Rough figures, taken from calculations and perturbed at random

formula & space group & system & theory & remark & result \\
\hline
HZO (HfZrO₄) & Pc, no. 7 & Ta–O complex (Ta_{Hf}–Oᵢ), alloy in an ordered configuration & approximate HSE06 hybrid DFT & - & transition level above valence band (-1/-2) 5.05 eV \\
hafnia (HfO₂) & Pca2₁, no. 29 & F–La complex (F_{O}–La_{Hf}) & approximate HSE06 hybrid DFT & the host may rearrange around F_O–La_Hf(+2) & transition level above valence band (+2/+1) 0.36 eV \\